Approximate values from a learned model for real and hypothetical materials (not simulated directly)

tetragonal Be2 I1 P1 Po2 Zn2 (space group I-42m) / ML-hybrid DFT (HSE06) / estimated energy gap 2.0 eV
orthorhombic As4 Sr3 (space group Fdd2) / ML-hybrid DFT (HSE06) / estimated energy gap 1.1 eV
monoclinic As4 Cs2 S7 (space group C2/c) / an ML model of an optimally tuned hybrid with spin-orbit coupling / estimated energy gap 3.0 eV
tetragonal Ag2 As1 Ir1 S4 (space group I-4) / ML-hybrid DFT (HSE06) / estimated energy gap 1.1 eV
triclinic C13H21NaO4 (space group P1) / ML-hybrid DFT (HSE06) / estimated energy gap 5.7 eV
orthorhombic As2 O10 Te2 W1 (space group C2221) / ML-hybrid DFT (HSE06) / estimated energy gap 3.9 eV
tetragonal Na2PtF6 (sodium hexafluoroplatinate(IV)) (space group P42/mnm) / ML-hybrid DFT (HSE06) / estimated energy gap 4.8 eV
rhombohedral Ca4 Cl8 Cs3 K1 Se2 (space group R-3m) / ML-hybrid DFT (HSE06) / estimated energy gap 4.1 eV
rhombohedral Ag7 Sb1 Se6 (space group R3) / ML-hybrid DFT (HSE06) / estimated energy gap 0.5 eV
cubic Ba3 Ca1 S1 Se3 (space group Pm-3m) / ML-G0W0 with spin-orbit coupling / estimated energy gap 3.2 eV
monoclinic Cs2 O3 Zn2 (space group P21/c) / ML-DD-r²SCANH with spin-orbit coupling / estimated energy gap 4.3 eV
monoclinic Gd2 O5 Ru1 (space group C2/c) / ML-hybrid DFT (HSE06) / estimated energy gap 2.1 eV